{"compound": "Ba₆La₉P₅", "space_group": "Imm2", "method": "ML-r2SCAN+rVV10", "Drude plasma energy ħΩ_p [eV]": 1.2}
{"compound": "RuO2 on β-Ga2O3(001)", "method": "ML-r2SCAN", "interface energy E_int [J m-2]": 1.6}